ML estimates for materials that may not exist.

Calculations on hexagonal LuTl$_7$ in P6$_3$/mmc with ML-DFT (r2SCAN) yield a heat of formation of -0.08 eV atom⁻¹.
With ML-DFT (r2SCAN), we obtain for orthorhombic Bi$_2$CuO$_6$Ti in Amm2 a heat of formation of -1.79 eV atom⁻¹.